Machine-learning estimates, not calculations

We ran ML-estimated HSE06 on the nearest-neighbour configuration of the Ta-on-Hf substitution and P at a site normally held by O in monoclinic HfO2 and found that its binding energy when E_F lies at the conduction band's bottom is 0.34 eV.